compound, space group, functional, cohesive energy per atom with spin-orbit coupling (SOC) [eV atom⁻¹]
Na₃I₂Cl, No. 164, ML-r2SCAN+rVV10, 2.8
AgBiTeO₆, No. 163, ML-r2SCAN, 3.4